Estimated by a model fitted to DFT

BaMg2Bi2(0001)/SrMg2Sb2(0001) by ML-estimated r²SCAN+rVV10 → work of interfacial separation 1.32 J m⁻²
P63/mmc Ru(10-11) on P21/m TiS3(001) by ML-estimated r²SCAN+rVV10 (remark: this method failed a lab check: work of separation) → work of interfacial separation 2.52 J m⁻²
Pm-3m Sc3InN(110) on C2/m TiO(001) by ML-estimated r²SCAN+rVV10 → work of interfacial separation 2.38 J m⁻²
WSi2(001)/RbTbSe2(11-20) by ML-estimated r²SCAN+rVV10 (remark: this method failed a lab check: work of separation) → work of interfacial separation 1.06 J m⁻²
MgO(100)/OsSb2(101) by ML-estimated r²SCAN+rVV10 → work of interfacial separation 0.64 J m⁻²
MnPd(101)/GdScO3(100) by ML-estimated r²SCAN+rVV10 (remark: this method failed a lab check: work of separation) → work of interfacial separation 2.03 J m⁻²
Pnnm InS(101) on Fm-3m ZrO2(111) by ML-estimated r²SCAN+rVV10 → work of interfacial separation 0.75 J m⁻²
HfSiS(001)/V2AlC(0001) by ML-estimated r²SCAN+rVV10 → work of interfacial separation 2.81 J m⁻²
MoSi2(101)/Se(10-10) by ML-estimated r²SCAN+rVV10 (remark: this method failed a lab check: work of separation) → work of interfacial separation 1.81 J m⁻²
film of Cr(110) on TiSi(110) (FeB structure) by ML-estimated r²SCAN+rVV10 (remark: this method has passed no lab check, and failed one on pairs that react) → work of separation (WoS) 3.57 J m⁻²
Sr(0001)/K3P(10-10) by ML-estimated r²SCAN+rVV10 (remark: this method failed a lab check: work of separation) → work of interfacial separation 0.33 J m⁻²
Pd16S7(110)/GaSb(110) by ML-estimated r²SCAN+rVV10 (remark: this method failed a lab check: work of separation) → work of interfacial separation 1.98 J m⁻²
Cu(110)/NdHg(111) by ML-estimated r²SCAN+rVV10 → work of interfacial separation 2.42 J m⁻²
YPt2(110)/NdZn(110) by ML-estimated r²SCAN+rVV10 → work of interfacial separation 3.06 J m⁻²
Rh(111)/Te3SeO8(001) by ML-estimated r²SCAN+rVV10 (remark: this method failed a lab check: work of separation) → work of interfacial separation 0.9 J m⁻²
Gd2Ti2O7(110)/CuBr(110) by ML-estimated r²SCAN+rVV10 → work of interfacial separation 0.46 J m⁻²